Estimated by a model fitted to DFT

ML-predicted r²SCAN+rVV10 gives TiGa$_{3}$ (101) grown on nickel germanide (001) a work of separation of 2.8 J/m². ML-predicted r²SCAN+rVV10 gives YGe$_{3}$ (010) grown on VFeSb (100) (remark: this method failed a lab check: work of separation) a work of separation of 3.1 J/m². ML-predicted r²SCAN+rVV10 gives yttrium monosilicide (010) grown on Ag$_{3}$AsSe$_{3}$ (11-20) (remark: this method failed a lab check: work of separation) a work of separation of 1.9 J/m². ML-predicted r²SCAN+rVV10 gives MgAg (100) grown on molybdenum monocarbide (11-20) a work of separation of 2.5 J/m². ML-predicted r²SCAN+rVV10 gives P213 CoSi(100) on Pm-3m AuZn(110) a work of separation of 2.4 J/m². ML-predicted r²SCAN+rVV10 gives titanium (0001) grown on rubidium calcium fluoride (100) (remark: this method failed a lab check: work of separation) a work of separation of 0.9 J/m². ML-predicted r²SCAN+rVV10 predicts that cerium (111)/lithium carbonate (001) (remark: this method failed a lab check: a work of adhesion's change between two substrates) has a work of separation of 0.5 J/m². ML-predicted r²SCAN+rVV10 gives I4/mmm Y2BiO2(001) on I4/mcm TlInSe2(110) (remark: this method failed a lab check: work of separation) a work of separation of 1.9 J/m². ML-predicted r²SCAN+rVV10 gives ruthenium aluminide (100) grown on Cu$_{2}$CdSiSe$_{4}$ (010) (remark: this method failed a lab check: work of separation) a work of separation of 2.7 J/m². ML-predicted r²SCAN+rVV10 predicts that Pm-3m TiIr3(110) on P63/mmc Sr(0001) has a work of separation of 3 J/m². ML-predicted r²SCAN+rVV10 gives niobium-tin (100) grown on YAg (110) a work of separation of 2.8 J/m². ML-predicted r²SCAN+rVV10 gives BaNbO$_{3}$ (100) grown on PaAs$_{2}$ (001) a work of separation of 1.8 J/m².